Estimates only: a machine-learned model predicted what each named method would give, and no value below is a calculation or measurement. Some random noise has been added.

Estimated relaxed separation work for an overlayer of Sc(0001) on B-ended ZrB2(0001) (aluminium diboride structure) with O at a coverage of 0.43 ML at the buried interface (remark: this method has passed no lab check, and failed one on pairs that react) (ML-predicted r2SCAN+rVV10): about 7.4 J/m².
The ML-predicted r2SCAN relaxed separation work (lower of the values for leaving the impurity on the film or on the substrate) for the Ag(001)/CuAl2-type Ta2B(101) interface after the addition of 1.1e15 atoms/cm² of Al (remark: not checked against measurements) is about 2.0 J/m².
Using ML-predicted HSE06, we find that the binding energy (cost of moving the two defects far apart, all species neutral) for substitutional As as a nearest neighbour of one Ag atom in an interstitial position in Ge (Fd-3m) is 0.21 eV.
ML-predicted r2SCAN puts the interfacial segregation energy (energy at the preferred interface site, taking the semiconductor interior as zero) for O at an interstitial site located at the Si(110)/NiP3 (relaxed from COD 1526484) boundary (remark: an idealized interface) at 0.11 eV.
Density functional theory with ML-predicted r2SCAN+rVV10 puts the interfacial work of separation for Au(001) in contact with MoO2(010) (tugarinovite structure) across an interface containing 1.1e15 C atoms per square centimetre (remark: this method has passed no lab check, and failed one on pairs that react) at 0.4 J/m².
As for Cr(110) deposited over Ti at 0.17 monolayer coverage on VC(110) (rock salt structure) (remark: not checked against measurements), the relaxed interfacial work of separation with ML-predicted r2SCAN comes out at about 3.9 J/m2.
Within the ML-predicted r2SCAN approximation, the interfacial segregation energy for interstitial Li in the interfacial region of Ti2Pd (relaxed from COD 1522585)/Ge(111) (remark: an idealized interface) takes the value about -0.5 eV.
When one Cr atom in an interstitial position and an extra Hf atom between lattice sites on neighbouring sites in anatase TiO2 (remark: all defects neutral) is treated with ML-predicted HSE06, the defect-pair binding energy is about 0.0 eV.
Within the ML-predicted r2SCAN approximation, the segregation energy (negative when the best interface site is more stable than a site inside the semiconductor) for the Hf3Si2 (U3Si2 type)/Si(001) heterointerface hosting substitutional In on the Si site (remark: an idealized interface) takes the value about -1.66 eV.
